Learned estimates of DFT results for materials that may not exist (not simulated directly):

crystal  theory  remark  average atomic coordination
Co₀.₆Bi₀.₁₉P₀.₁₁Fe₀.₁ glass  ML-DFT (r2SCAN)  a learned potential made the glass  10.8